Learned estimates of DFT results for real and hypothetical materials (not calculations).

We ran ML-r2SCAN with HSE06 band edges on an In antisite on the Ge site in In2GeSe4 in Pnma, no. 62 (under the most favorable growth conditions for the defect) (remark: further charges may be stable) and found that its defect formation energy at the valence band maximum (q = -1) is 1.31 eV.